Estimated by a model fitted to DFT

1. P4/mmm K2PtCl4 (001)/R-3m RbLuSe2 (0001) stack: estimated r2SCAN+rVV10 separation work 0.73 J/m²
2. Pm-3m NbIr3 (100)/P4/nmm HfSiS (001) stack: estimated r2SCAN+rVV10 separation work 2.47 J/m²
3. Fm-3m Pt (111)/Imm2 Cu2GeTe3 (101) stack: estimated r2SCAN+rVV10 separation work 2.16 J/m²
4. P2_1/c MoO2 (010)/P6/mmm SrPd5 (0001) stack: estimated r2SCAN+rVV10 separation work 1.86 J/m²
5. R-3m PdCoO2 (01-12)/Pnnm PtGe2 (010) stack: estimated r2SCAN+rVV10 separation work 1.74 J/m²
6. Pmmn Cu3Al (100)/Fm-3m ThO2 (111) stack: estimated r2SCAN+rVV10 (remark: this method failed a lab check: work of separation) separation work 1.04 J/m²
7. Pn-3m SiC2N4 (110)/P4_2/mnm MgF2 (110) stack: estimated r2SCAN+rVV10 separation work 0.57 J/m²
8. Pm-3m Pd3Sn(100) on P6/mmm LaCu2(10-11): estimated r2SCAN+rVV10 separation work 3.31 J/m²